Machine-learning estimates, not calculations

HfO2 (space group Pca21), complex of C at an O site and S substituting for O by ML-estimated HSE06 → binding energy (positive if they attract) (C_O(+4) + S_O(0) → C_O–S_O(+4)) 1.22 eV